CaWO4 (001)/V (110) interface by ML-r2SCAN+rVV10 with HSE06 band edges -> Schottky barrier Φn 1.13 eV
Mn2Al4Zn6Ga11 [Cmmm] by ML-r2SCAN -> room-temperature resistivity 34.2 μΩ cm
non-crystalline SiN0.493 (2.896 g/cc) by ML-r2SCAN+rVV10 (remark: a learned potential made the glass) -> formation energy per atom -0.43 eV atom⁻¹
MgAl3O [P21/m], (10-1) surface by ML-r2SCAN -> electron work function 3.77 eV
FePd (001) grown on InP (110) by ML-r2SCAN+rVV10 (remark: this method failed a lab check) -> separation work 2.53 J/m^2
LiCuAgAsSe4 [R3m] by ML-r2SCAN -> estimated band gap Eg 0.00 eV
BaPt4P6 [C2/c] by ML-r2SCAN -> ε∞ 16.8
Zn on top of 3C-SiC (110) by ML-r2SCAN -> energy per unit interface area 2.07 J/m^2
a-HfO2 covered by crystalline HfAlC2 by ML-r2SCAN (remark: a learned potential made the glass) -> rigid work of separation 3.27 J/m^2
Mg15Mn5Al4In12Bi4 [P4/mmm] by ML-r2SCAN -> room-temperature resistivity 37.6 μΩ cm
GaSiS3 [P-31m] by ML-HSE06 -> ε∞ 6.50
Ba2Cu2SSi [P-6m2] by ML-r2SCAN -> plasma frequency 2.55 eV
WN on InAlAs2(001) by ML-r2SCAN -> energy per unit interface area -1.22 J/m^2
HfAsSb [Fddd], (010) surface by ML-r2SCAN -> electron work function 4.61 eV
Ni14SrZnO16 [Pmmm] by ML-r2SCAN -> bulk elastic modulus 196 GPa
CaMnF6(0001) [R-3m], from the bulk band edges by ML-r2SCAN+U -> VBM depth below vacuum 10.25 eV
BeFe4Si2 [Pnnm], neutral Be vacancy, Be-rich by ML-r2SCAN -> energy of formation 1.05 eV
HfOs2 [P63/mmc], (10-11) surface by ML-r2SCAN -> surface energy σ 2.97 J/m^2
amorphous Si79Fe21 oxynitride with 81% N by ML-r2SCAN with HSE06's shift (remark: a learned potential made the glass; this method failed a lab check) -> estimated Tauc band gap 3.77 eV
zinc metaarsenite [P2_1/c], Dy dopant on a Zn site (Dy_Zn) by ML-HSE06 (remark: further charges may be stable; 4f levels left out) -> (0/-1) CTL above the VBM 3.81 eV
GdYLu6O12 [R-3m] by ML-r2SCAN -> direction-averaged phonon thermal conductivity of the isotopically pure crystal at room temperature from the Boltzmann transport equation with r2SCAN 11.2 W m-1 K-1
non-crystalline aluminum indium hafnium tin oxide (In/(Al+In+Hf+Sn) = 0.19, Hf/(Al+In+Hf+Sn) = 0.11, Sn/(Al+In+Hf+Sn) = 0.05) by ML-r2SCAN+rVV10 (remark: a learned potential made the glass) -> Young's modulus E 146 GPa
CaGa(HAsO4)(AsO4)·2H2O [P21] by ML-r2SCAN+rVV10 -> enthalpy of formation -1.64 eV atom⁻¹
Li2O (111)/CoAl (110) interface by ML-r2SCAN+rVV10 with HSE06 band edges -> Schottky barrier Φn 5.33 eV
Ti5Si3 (10-10)/HfO2 (010) (Pbca) interface by ML-r2SCAN+rVV10 with HSE06 band edges (remark: this method failed a lab check) -> Schottky barrier Φn 1.14 eV
SiB3 (010)/CaTe (100) heterostructure by ML-r2SCAN+rVV10 with HSE06 band edges -> valence band step from CaTe to SiB3 -0.09 eV
Y3Hf2Nb6W [I4mm] by ML-r2SCAN -> bulk elastic modulus 98 GPa
two-layer ZnHBr slab by ML-r2SCAN+rVV10 (remark: this method failed a lab check) -> interfacial work of separation 0.198 J/m^2
Al2(NbO4)(OH)3 [C2/m] by ML-r2SCAN -> hole eff. mass 4.2 mₑ
La3Mo4O16F [P-1], Hf dopant on a La site (Hf_La) by ML-DD-RSH-CAM (remark: further charges may be stable) -> (+1/0) CTL above the VBM 5.22 eV
Ce6MnSi2Se7S7 [Cmm2], 300 K by ML-r2SCAN -> isotopically pure lattice thermal conductivity 1.29 W m-1 K-1
GaAlSb2 [I-42d], Fe on Ga's site, in the growth that favours it most by ML-r2SCAN+rVV10 with HSE06 band edges (remark: further charges may be stable) -> energy of defect formation with the Fermi level at the gap centre 1.20 eV